Estimated by a model fitted to DFT

CsCl-type PrHg (110) on half-Heusler ThNiSn (110) / ML-r²SCAN+rVV10 (remark: this method failed a lab check: work of separation) / work of separation (WoS): 1.99 J/m2
cubic Fe4N (111) on fcc Pt (111) / ML-r²SCAN+rVV10 / work of separation (WoS): 5.68 J/m2
α-Mg3Sb2 (10-11) on rhombohedral RbHoSe2 (10-14) / ML-r²SCAN+rVV10 / work of separation (WoS): 0.66 J/m2
bcc Mo (111) on cubic ZrRh3 (110) / ML-r²SCAN+rVV10 / work of separation (WoS): 5.39 J/m2
Ag (111) in contact with LaScO3 (100) (orthorhombic perovskite structure) / ML-r²SCAN+rVV10 (remark: this method failed a lab check: a work of adhesion's change between two substrates) / interfacial cleavage energy: 0.84 J/m2
rhombohedral Sb (0001) on hexagonal MgB2 (10-11) / ML-r²SCAN+rVV10 / work of separation (WoS): 0.85 J/m2
tetragonal WO3 (001) on sulvanite-type Cu3VSe4 (100) / ML-r²SCAN+rVV10 / work of separation (WoS): 0.53 J/m2
P4/mmm MnGa(001) on C2/m CuAl(10-1) / ML-r²SCAN+rVV10 / work of separation (WoS): 3.22 J/m2
orthorhombic YSi (001) on orthorhombic Sc2S3 (001) / ML-r²SCAN+rVV10 (remark: this method failed a lab check: work of separation) / work of separation (WoS): 1.5 J/m2
cubic TaC (100) on monoclinic Ta2Se3 (10-1) / ML-r²SCAN+rVV10 / work of separation (WoS): 0.87 J/m2
cubic TiCoSb (110) on orthorhombic Sc2Te3 (001) / ML-r²SCAN+rVV10 / work of separation (WoS): 1.99 J/m2
cubic Mo3Ga (100) on body-centered tetragonal In (101) / ML-r²SCAN+rVV10 / work of separation (WoS): 2.69 J/m2
cementite-type Cr3C (010) on trigonal Ag2BaS2 (0001) / ML-r²SCAN+rVV10 (remark: this method failed a lab check: work of separation) / work of separation (WoS): 2.41 J/m2
Fm-3m Ag(111) on P63/mmc Ru(10-10) / ML-r²SCAN+rVV10 / work of separation (WoS): 2.98 J/m2
hexagonal Be (10-10) on β-BeO2H2 (001) / ML-r²SCAN+rVV10 (remark: this method failed a lab check: work of separation) / work of separation (WoS): 0.79 J/m2
tetragonal NbPd3 (101) on tetragonal Mo5Si3 (101) / ML-r²SCAN+rVV10 / work of separation (WoS): 4.73 J/m2
Fm-3m Cu(110) on P213 PtAl(100) / ML-r²SCAN+rVV10 / work of separation (WoS): 3.04 J/m2
orthorhombic CoB (001) on orthorhombic HfTe5 (010) / ML-r²SCAN+rVV10 / work of separation (WoS): 1.12 J/m2
AuCu3-type TmIn3 (110) on TiO2 (101) (I41/amd) / ML-r²SCAN+rVV10 (remark: this method failed a lab check: work of separation) / work of separation (WoS): 1.4 J/m2
P212121 Rb2S5(001) on Fm-3m Li3Sb(100) / ML-r²SCAN+rVV10 / work of separation (WoS): 1.02 J/m2
cubic SrMg (100) on cubic Ti2C (100) / ML-r²SCAN+rVV10 / work of separation (WoS): 1.94 J/m2
fcc Cu (100) on hexagonal PtSn (10-10) / ML-r²SCAN+rVV10 / work of separation (WoS): 2.12 J/m2
I-4 Zr3Te(100) on P6/mmm TaB2(10-11) / ML-r²SCAN+rVV10 / work of separation (WoS): 2.63 J/m2
fcc Cu (110) on rhombohedral KLuS2 (10-14) / ML-r²SCAN+rVV10 (remark: this method failed a lab check: work of separation) / work of separation (WoS): 0.93 J/m2
P21/c MoO2(10-1) on R-3m B13C2(0001) / ML-r²SCAN+rVV10 / work of separation (WoS): 3.31 J/m2
tetragonal CuAu (110) on orthorhombic Sb2Se3 (101) / ML-r²SCAN+rVV10 (remark: this method failed a lab check: work of separation) / work of separation (WoS): 0.97 J/m2
tetragonal ZrAl3 (001) on tetragonal LaCuOSe (102) / ML-r²SCAN+rVV10 (remark: this method failed a lab check: work of separation) / work of separation (WoS): 1.52 J/m2
hexagonal BaAgSb (10-12) on triclinic Te3SeO8 (001) / ML-r²SCAN+rVV10 / work of separation (WoS): 0.62 J/m2
Fd-3m ZrMo2(111) on Fm-3m Cu(100) / ML-r²SCAN+rVV10 / work of separation (WoS): 3.99 J/m2
Fd-3m TiW(111) [bcc (111)] on I4/mmm CaO2(001) / ML-r²SCAN+rVV10 (remark: this method failed a lab check: work of separation) / work of separation (WoS): 9.27 J/m2
monoclinic Nb2O5 (100) on cubic KZnF3 (110) / ML-r²SCAN+rVV10 / work of separation (WoS): 0.88 J/m2
hexagonal Ta5N6 (0001) on C40 NbGe2 (0001) / ML-r²SCAN+rVV10 / work of separation (WoS): 3.09 J/m2